tetragonal AlBa3Cu2 (space group P4/mmm, No. 123)
functional: ML-DFT-r2SCAN
ρ0 × λ: 18.1 ×10⁻¹⁶ Ω m²

orthorhombic Au2Ga3Sr3 (space group Cmcm, No. 63)
functional: ML-DFT-r2SCAN
ρ0 × λ: 22.5 ×10⁻¹⁶ Ω m²

monoclinic CuPdSr3 (space group P2_1/m, No. 11)
functional: ML-DFT-r2SCAN
ρ0 × λ: 28.1 ×10⁻¹⁶ Ω m²

monoclinic Ca12Li8Pd10Rh5 (space group C2/m, No. 12)
functional: ML-DFT-r2SCAN
ρ0 × λ: 31.5 ×10⁻¹⁶ Ω m²

orthorhombic Al3MgSr4 (space group Pmm2, No. 25)
functional: ML-DFT-r2SCAN
ρ0 × λ: 26.7 ×10⁻¹⁶ Ω m²

Sc4Hf3Pd (space group P4/mmm)
functional: ML-DFT-r2SCAN
ρ0 × λ: 15.6 ×10⁻¹⁶ Ω m²

Zn3HfGa3 (space group P63/mmc)
functional: ML-DFT-r2SCAN
ρ0 × λ: 16.3 ×10⁻¹⁶ Ω m²

cubic MnMoSiV (space group F-43m, No. 216)
functional: ML-DFT-r2SCAN
ρ0 × λ: 14.1 ×10⁻¹⁶ Ω m²

tetragonal InPd14Sc (space group P4/mmm, No. 123)
functional: ML-DFT-r2SCAN
ρ0 × λ: 11.4 ×10⁻¹⁶ Ω m²

monoclinic GeMg6Y2 (space group C2/m, No. 12)
functional: ML-DFT-r2SCAN
ρ0 × λ: 20.1 ×10⁻¹⁶ Ω m²

orthorhombic As2BaRh5 (space group Immm, No. 71)
functional: ML-DFT-r2SCAN
ρ0 × λ: 18.1 ×10⁻¹⁶ Ω m²

orthorhombic Hf2NbNi (space group Imma, No. 74)
functional: ML-DFT-r2SCAN
ρ0 × λ: 11.6 ×10⁻¹⁶ Ω m²

monoclinic Bi3Pd2Sr2 (space group C2/m, No. 12)
functional: ML-r2SCAN+rVV10
ρ0 × λ: 22.7 ×10⁻¹⁶ Ω m²

orthorhombic CuGaMoZn (space group Pmmm, No. 47)
functional: ML-DFT-r2SCAN
ρ0 × λ: 16.0 ×10⁻¹⁶ Ω m²

trigonal ordered Mg1.5Cd0.5Ag (space group P-3m1, No. 164)
functional: ML-DFT-r2SCAN
ρ0 × λ: 11.7 ×10⁻¹⁶ Ω m²

orthorhombic Cu3NbRhTaY3Zn (space group Pmmm, No. 47)
functional: ML-DFT-r2SCAN
ρ0 × λ: 18.7 ×10⁻¹⁶ Ω m²

hexagonal B6FeV2 (space group P6/mmm, No. 191)
functional: ML-DFT-r2SCAN
ρ0 × λ: 16.5 ×10⁻¹⁶ Ω m²

orthorhombic Co24Cu21Pd3Pt16 (space group Amm2, No. 38)
functional: ML-DFT-r2SCAN
ρ0 × λ: 13.0 ×10⁻¹⁶ Ω m²

cubic Mn8Sc3Ta (space group Pm-3m, No. 221)
functional: ML-DFT-r2SCAN
ρ0 × λ: 33.1 ×10⁻¹⁶ Ω m²

triclinic FeLa4Ni3Se12 (space group P-1, No. 2)
functional: ML-r2SCAN+U
ρ0 × λ: 80 ×10⁻¹⁶ Ω m²

orthorhombic Ag2In3Ta (space group Cmmm, No. 65)
functional: ML-DFT-r2SCAN
ρ0 × λ: 19.5 ×10⁻¹⁶ Ω m²

orthorhombic FeIrPtV (space group Pmmm, No. 47)
functional: ML-DFT-r2SCAN
ρ0 × λ: 12.2 ×10⁻¹⁶ Ω m²

MnIrAlB2 (space group Amm2)
functional: ML-DFT-r2SCAN
ρ0 × λ: 20.4 ×10⁻¹⁶ Ω m²

rhombohedral Cu3Ga14Ir3Ni4Y9 (space group R-3m, No. 166)
functional: ML-DFT-r2SCAN
ρ0 × λ: 24.2 ×10⁻¹⁶ Ω m²